Estimated by a model fitted to DFT

We ran ML-hybrid DFT (HSE06) on the V$_{Hf}$-La$_{Hf}$ complex in HfO$_2$ in Pca2$_1$ and found that its binding energy (positive if they attract) (La_Hf(-1) + v_Hf(-1) → La_Hf–v_Hf(-2)) is 0.54 eV.

When the Ta$_{Al}$-C$_{O}$ complex in α-Al$_2$O$_3$ in R$\bar{3}$c is calculated with ML-predicted hybrid DFT (HSE06), the binding energy (positive if they attract) (between neutral defects) is 5.22 eV.

We ran estimated hybrid DFT (HSE06) on the Sn$_{Si}$-Sn$_{Si}$ complex in 4H-SiC and found that its binding energy (positive if they attract) (Sn_Si(0) + Sn_Si(0) → Sn_Si–Sn_Si(0)) is -0.17 eV.